Output of a DFT surrogate for possibly hypothetical materials (not first-principles results)

We ran ML-r²SCAN+rVV10 on amorphous Te67N27Sn6 oxide (remark: a learned potential made the glass) and found that its density is 5.27 g/cm³. When amorphous Si69Li21Al10 oxide is calculated with ML-r²SCAN+rVV10 (remark: a learned potential made the glass), the density is 2.31 g/cm³. When amorphous niobium-germanium-sulfur (71 at.% Nb, 5 at.% Ge and 24 at.% S) is calculated with ML-r²SCAN+rVV10 (remark: a learned potential made the glass), the density is 7.43 g/cm³. We ran ML-r²SCAN+rVV10 on amorphous Zr15.7Bi9.8Hf9.4O65 (remark: a learned potential made the glass) and found that its density is 7.49 g/cm³. We ran ML-r²SCAN+rVV10 on amorphous Zr51Nb38Zn11 oxide (remark: a learned potential made the glass) and found that its density is 5.17 g/cm³. We ran ML-r²SCAN+rVV10 on amorphous P22.6La8.4O69 (remark: a learned potential made the glass) and found that its density is 3.60 g/cm³. When amorphous nickel-silicon-boron (45 at.% Ni, 33 at.% Si and 22 at.% B) is calculated with ML-r²SCAN (remark: a learned potential made the glass), the density is 5.96 g/cm³. When amorphous Si17.7Zr8Hf7.7O66.7 is calculated with ML-r²SCAN+rVV10 (remark: a learned potential made the glass), the density is 4.46 g/cm³. When amorphous zirconium-niobium-lanthanum (65 at.% Zr, 30 at.% Nb and 5 at.% La) is calculated with ML-r²SCAN (remark: a learned potential made the glass), the density is 7.00 g/cm³. We ran ML-r²SCAN+rVV10 on amorphous Si21.8La10.9Mg3.6O63.6 (remark: a learned potential made the glass) and found that its density is 3.87 g/cm³. When amorphous Ta85Ba10Hf5 oxide is calculated with ML-r²SCAN+rVV10 (remark: a learned potential made the glass), the density is 7.47 g/cm³. We ran ML-r²SCAN+rVV10 on amorphous Si52Sb48 (remark: a learned potential made the glass) and found that its density is 4.59 g/cm³. We ran ML-r²SCAN+rVV10 on amorphous Mg24.7Nb14.5O60.9 (remark: a learned potential made the glass) and found that its density is 4.10 g/cm³. When amorphous Co69B13P18 is calculated with ML-r²SCAN (remark: a learned potential made the glass), the density is 7.80 g/cm³. When amorphous Te20.8Ge4.8Bi4.8Si3.8O65.9 is calculated with ML-r²SCAN+rVV10 (remark: a learned potential made the glass), the density is 5.58 g/cm³. When amorphous platinum-tantalum-silicon (60 at.% Pt, 15 at.% Ta and 25 at.% Si) is calculated with ML-r²SCAN (remark: a learned potential made the glass), the density is 14.65 g/cm³. When amorphous Si17.4La17.4Mg2.2O63 is calculated with ML-r²SCAN+rVV10 (remark: a learned potential made the glass), the density is 4.61 g/cm³. When amorphous W71Si29 is calculated with ML-r²SCAN (remark: a learned potential made the glass), the density is 15.28 g/cm³. We ran ML-r²SCAN+rVV10 on amorphous Ca25.5Ba24.5O50 (remark: a learned potential made the glass) and found that its density is 4.41 g/cm³. We ran ML-r²SCAN+rVV10 on amorphous Na65Hf35 oxide (remark: a learned potential made the glass) and found that its density is 5.52 g/cm³. We ran ML-r²SCAN+rVV10 on amorphous Al69Hf27Ba4 oxide (remark: a learned potential made the glass) and found that its density is 5.33 g/cm³. We ran ML-r²SCAN+rVV10 on amorphous Bi65Cr26P9 oxide (remark: a learned potential made the glass) and found that its density is 7.21 g/cm³. We ran ML-r²SCAN+rVV10 on amorphous Ta71Mg18Zr11 oxide (remark: a learned potential made the glass) and found that its density is 7.07 g/cm³. We ran ML-r²SCAN+rVV10 on amorphous indium-silver-arsenic (54 at.% In, 23 at.% Ag and 23 at.% As) (remark: a learned potential made the glass) and found that its density is 7.20 g/cm³. When amorphous Te15.5Hf10.7W5.4O68.5 is calculated with ML-r²SCAN+rVV10 (remark: a learned potential made the glass), the density is 6.52 g/cm³. When amorphous antimony-tellurium-selenium (3 at.% Sb, 75 at.% Te and 22 at.% Se) is calculated with ML-r²SCAN+rVV10 (remark: a learned potential made the glass), the density is 5.53 g/cm³. When amorphous Ta60Fe30Nb10 oxide is calculated with ML-r²SCAN+rVV10 (remark: a learned potential made the glass), the density is 6.77 g/cm³. When amorphous Si12.9P10.6B6Al3.6O66.8 is calculated with ML-r²SCAN+rVV10 (remark: a learned potential made the glass), the density is 2.28 g/cm³. When amorphous Hf32.78La0.67O66.56 is calculated with ML-r²SCAN+rVV10 (remark: a learned potential made the glass), the density is 9.46 g/cm³. When amorphous In48Al21Zn20Sn11 oxide is calculated with ML-r²SCAN+rVV10 (remark: a learned potential made the glass), the density is 5.96 g/cm³. When amorphous Si27Ca9.5O63.5 is calculated with ML-r²SCAN+rVV10 (remark: a learned potential made the glass), the density is 2.52 g/cm³. We ran ML-r²SCAN+rVV10 on amorphous Si33.6Te2.9O44.4N19 (remark: a learned potential made the glass) and found that its density is 2.81 g/cm³.